# Neural-network predictions for real and hypothetical materials

ML-HSE06 + spin-orbit coupling gives the In₀.₁₂₅Al₀.₈₇₅As₀.₅₆₂₅P₀.₄₃₇₅/GaAs₀.₅₆₂₅P₀.₄₃₇₅ heterojunction grown on AlAs(001) a predicted band gap of In₀.₁₂₅Al₀.₈₇₅As₀.₅₆₂₅P₀.₄₃₇₅ of 1.98 eV.